# Predictions of a model fitted to DFT for known or invented materials

Compound & Space group & Case & Functional & Remark & Result \\
\hline
Ga3FeLa & Pm-3m, #221 & neutral iron vacancy, Fe-rich & ML-r2SCAN & - & defect formation enthalpy ΔHf 0.75 eV \\
Al2Ti & Cmcm, #63 & - & ML-r2SCAN, from the Fermi surface & - & ⟨ħω_p⟩ 3.51 eV \\
OsBi2Si & Fm-3m, #225 & Bi–Os antisite pair, charge: 0 & ML-r2SCAN & - & E_f (close antisite pair) 2.12 eV \\
In0.125Al0.125Ga0.75As/In0.1875Ga0.8125As on GaAs(001) & - & - & ML-HSE06 + spin-orbit coupling & this method failed a lab check & valence-band offset (In0.125Al0.125Ga0.75As minus In0.1875Ga0.8125As) -0.10 eV \\
interface of SrSn0.25Ti0.75O3 with Ba0.5Sr0.5TiO3, strained to SrTiO3 (001) & - & - & an ML model of a dielectric-dependent hybrid + spin-orbit coupling & this method failed a lab check & valence-band offset (SrSn0.25Ti0.75O3 minus Ba0.5Sr0.5TiO3) -0.36 eV \\
Ga5Rh6Cu5 & P4/mmm, #123 & - & ML-r2SCAN & - & estimated bandgap 0.00 eV \\
Ti (titanium) & P63/mmc, #194 & Sn at infinite dilution & ML-r2SCAN & - & E_sol relative to the pure solute element -1.10 eV \\
SnLi4C4 & P-3m1, #164 & - & ML-r2SCAN & - & resistivity ρ at 300 K 17.2 uOhm cm \\
interface of InAs0.75P0.25 with AlSb, strained to GaAs0.125Sb0.875 (001) & - & - & ML-HSE06 + spin-orbit coupling & this method failed a lab check & conduction-band offset (AlSb minus InAs0.75P0.25) 1.20 eV \\
TaCaO4(001) slab & P-1, #2 & from the bulk band edges & ML-r2SCAN & - & valence band maximum below the vacuum level 7.61 eV \\
melt-quenched amorphous Ge31Ti2.3O66.7 & - & - & an ML model of a learned potential & - & mass per unit volume 3.15 g/cm³ \\
orthorhombic ScSi(111)/hexagonal SrAgP(10-10) & - & - & ML-r2SCAN+rVV10 with HSE06 band edges & this method failed a lab check & φBn 0.88 eV \\